Machine-learning estimates, not calculations

{"formula": "4H-SiC", "case": "zirconium-magnesium pair (Zr(C)–Mg(Si))", "xc": "ML-HSE06", "pairing energy (positive = bound) for Mg(Si)[-2] + Zr(C)[0] ⇌ (Mg(Si)–Zr(C))[-2] [eV]": 0.26}
{"formula": "wurtzite GaN", "sg": "P6_3mc, no. 186", "case": "hydrogen-yttrium pair (H(i)–Y(Ga))", "xc": "estimated HSE06", "pairing energy (positive = bound) for n-type limit, EF = Ec [eV]": 0.55}
{"formula": "HfO2", "sg": "Pca2_1, no. 29", "case": "nitrogen-indium pair (N(O)–In(Hf))", "xc": "ML-predicted HSE06", "pairing energy (positive = bound) for In(Hf)[-1] + N(O)[-1] ⇌ (In(Hf)–N(O))[-2] [eV]": -0.18}
{"formula": "zincite (ZnO)", "case": "zirconium-indium pair (Zr(Zn)–In(Zn))", "xc": "ML-estimated HSE06", "pairing energy (positive = bound) for In(Zn)[+1] + Zr(Zn)[+2] ⇌ (In(Zn)–Zr(Zn))[+3] [eV]": -0.88}
{"formula": "theta-Al2O3", "sg": "C2/m", "case": "Si on Al's site next to Y on Al's site", "xc": "estimated HSE06", "pairing energy (positive = bound) for neutral pair from neutral constituents [eV]": 0.28}
{"formula": "wurtzite AlN", "sg": "P6_3mc, no. 186", "case": "tin-carbon pair (Sn(Al)–C(Al))", "xc": "ML-HSE06", "pairing energy (positive = bound) for C(Al)[-2] + Sn(Al)[-1] ⇌ (C(Al)–Sn(Al))[-3] [eV]": 1.56}
{"formula": "diamond cubic Si", "case": "sodium-nitrogen pair (Na(i)–N(i))", "xc": "estimated HSE06", "pairing energy (positive = bound) for p-type limit, EF = Ev [eV]": 0.16}
{"formula": "alpha-quartz SiO2", "case": "carbon-boron pair (C(i)–B(Si))", "xc": "ML-estimated HSE06", "pairing energy (positive = bound) for B(Si)[-1] + C(i)[0] ⇌ (B(Si)–C(i))[-1] [eV]": 1.03}
{"formula": "periclase (MgO)", "case": "chlorine-scandium pair (Cl(i)–Sc(Mg))", "xc": "ML-HSE06", "pairing energy (positive = bound) for Sc(Mg)[0] + Cl(i)[-1] ⇌ (Sc(Mg)–Cl(i))[-1] [eV]": 0.65}
{"formula": "monoclinic Ga2O3", "case": "molybdenum-cadmium pair (Mo(Ga)–Cd(Ga))", "xc": "surrogate HSE06", "pairing energy (positive = bound) for Cd(Ga)[-1] + Mo(Ga)[0] ⇌ (Cd(Ga)–Mo(Ga))[-1] [eV]": 0.06}
{"formula": "alpha-SnO", "case": "vacancy-carbon pair (V(Sn)–C(O))", "xc": "ML-HSE06", "pairing energy (positive = bound) for neutral pair from neutral constituents [eV]": 3.05}
{"formula": "cubic GaP", "case": "sulfur-lanthanum pair (S(P)–La(Ga))", "xc": "ML-HSE06", "pairing energy (positive = bound) for neutral pair from neutral constituents [eV]": 0.24}
{"formula": "bixbyite In2O3", "sg": "Ia-3", "case": "Fe on In's site next to Mo on In's site", "xc": "surrogate HSE06", "pairing energy (positive = bound) for Fe(In)[0] + Mo(In)[+3] ⇌ (Fe(In)–Mo(In))[+3] [eV]": 0.17}
{"formula": "hafnon (HfSiO4)", "case": "carbon-boron pair (C(O)–B(Si))", "xc": "ML-HSE06", "pairing energy (positive = bound) for B(Si)[-1] + C(O)[0] ⇌ (B(Si)–C(O))[-1] [eV]": 0.56}
{"formula": "A-La2O3", "case": "lithium-iodine pair (Li(La)–I(O))", "xc": "ML-predicted HSE06", "pairing energy (positive = bound) for I(O)[+3] + Li(La)[0] ⇌ (I(O)–Li(La))[+3] [eV]": 2.95}
{"formula": "ZrSiO4", "sg": "I41/amd", "case": "Ti on Zr's site next to interstitial F", "xc": "ML-estimated HSE06", "pairing energy (positive = bound) for neutral pair from neutral constituents [eV]": 0.29}
{"formula": "zinc-blende GaAs", "sg": "F-43m, no. 216", "case": "vacancy-calcium pair (V(As)–Ca(Ga))", "xc": "ML-HSE06", "pairing energy (positive = bound) for Ca(Ga)[-1] + V(As)[+1] ⇌ (Ca(Ga)–V(As))[0] [eV]": 1.2}
{"formula": "monoclinic ZrO2", "case": "chlorine-indium pair (Cl(i)–In(Zr))", "xc": "ML-estimated HSE06", "pairing energy (positive = bound) for In(Zr)[-1] + Cl(i)[-1] ⇌ (In(Zr)–Cl(i))[-2] [eV]": 0.2}
{"formula": "rhombohedral LaAlO3", "case": "titanium-beryllium pair (Ti(Al)–Be(Al))", "xc": "ML-HSE06", "pairing energy (positive = bound) for neutral pair from neutral constituents [eV]": 3.6}
{"formula": "HfZrO4", "sg": "Pc", "case": "P on Hf's site next to interstitial Cu, an ordered alloy", "xc": "surrogate HSE06", "pairing energy (positive = bound) for Fermi level at the host's own trapped hole's level [eV]": 0.36}
{"formula": "tetragonal SrTiO3", "sg": "I4/mcm, no. 140", "case": "indium-arsenic pair (In(Ti)–As(O))", "xc": "ML-predicted HSE06", "pairing energy (positive = bound) for neutral pair from neutral constituents [eV]": 1.77}
{"formula": "zinc-blende Si0.5Ge0.5", "case": "tin-arsenic pair (Sn(Si)–As(Si)), atomically ordered alloy", "xc": "ML-predicted HSE06", "pairing energy (positive = bound) for p-type limit, EF = Ev [eV]": 0.01}
{"formula": "rutile GeO2", "sg": "P4_2/mnm, no. 136", "case": "tellurium-magnesium pair (Te(O)–Mg(Ge))", "xc": "surrogate HSE06", "pairing energy (positive = bound) for Mg(Ge)[-2] + Te(O)[+1] ⇌ (Mg(Ge)–Te(O))[-1] [eV]": 1.56}
{"formula": "h-BN", "case": "boron-cadmium pair (B(i)–Cd(B))", "xc": "surrogate HSE06", "pairing energy (positive = bound) for neutral pair from neutral constituents [eV]": 4.79}
{"formula": "zinc-blende AlAs", "case": "vacancy-boron pair (V(Al)–B(Al))", "xc": "surrogate HSE06", "pairing energy (positive = bound) for neutral pair from neutral constituents [eV]": 0.1}
{"formula": "cubic InP", "sg": "F-43m, no. 216", "case": "gallium-boron pair (Ga(P)–B(In))", "xc": "ML-predicted HSE06", "pairing energy (positive = bound) for B(In)[0] + Ga(P)[-2] ⇌ (B(In)–Ga(P))[-2] [eV]": 0.35}
{"formula": "rutile SnO2", "case": "yttrium-chlorine pair (Y(Sn)–Cl(O))", "xc": "ML-predicted HSE06", "pairing energy (positive = bound) for n-type limit, EF = Ec [eV]": 0.74}
{"formula": "cubic CaF2", "case": "zirconium-manganese pair (Zr(Ca)–Mn(Ca))", "xc": "surrogate HSE06", "pairing energy (positive = bound) for Mn(Ca)[+2] + Zr(Ca)[+2] ⇌ (Mn(Ca)–Zr(Ca))[+4] [eV]": -1.16}
{"formula": "diamond-cubic Ge", "sg": "Fd-3m", "case": "N on Ge's site next to O on Ge's site", "xc": "ML-estimated HSE06", "pairing energy (positive = bound) for N(Ge)[0] + O(Ge)[0] ⇌ (N(Ge)–O(Ge))[0] [eV]": 2.18}
{"formula": "2H-MoS2", "sg": "P63/mmc", "case": "Ge on Mo's site next to K on Mo's site", "xc": "ML-predicted HSE06", "pairing energy (positive = bound) for Ge(Mo)[-1] + K(Mo)[-2] ⇌ (Ge(Mo)–K(Mo))[-3] [eV]": 0.3}
{"formula": "beta-Si3N4", "case": "silicon-gallium pair (Si(N)–Ga(Si))", "xc": "ML-estimated HSE06", "pairing energy (positive = bound) for EF = Ev + Eg/2 [eV]": 0.82}
{"formula": "CuAu-I ordered InGaAs2", "sg": "P-4m2", "case": "Be on In's site next to Cu on Ga's site, an ordered alloy", "xc": "ML-predicted HSE06", "pairing energy (positive = bound) for Be(In)[-1] + Cu(Ga)[0] ⇌ (Be(In)–Cu(Ga))[-1] [eV]": 0.03}